Estimated by a model fitted to DFT

{"formula": "m-HfO2", "case": "oxygen–potassium defect pair (O_i–K_Hf)", "xc": "ML-predicted hybrid DFT (HSE06)", "pairing energy (Fermi level at the host's own trapped hole's level, energy released on pairing) [eV]": 0.23}
{"formula": "MgO", "sg": "Fm-3m", "case": "sodium–yttrium defect pair (Na_i–Y_Mg)", "xc": "ML-estimated hybrid DFT (HSE06)", "pairing energy (EF at the CBM, energy released on pairing) [eV]": 0.49}
{"formula": "cubic BN", "case": "yttrium–oxygen defect pair (YB–ON)", "xc": "ML-predicted hybrid DFT (HSE06)", "pairing energy (O_N^{•} + Y_B^{×} → (O_N–Y_B)^{•}, energy released on pairing) [eV]": 1.35}
{"formula": "diamond-cubic Ge", "case": "tungsten–arsenic defect pair (WGe–AsGe)", "xc": "ML-hybrid DFT (HSE06)", "pairing energy (neutral defects, energy released on pairing) [eV]": 0.5}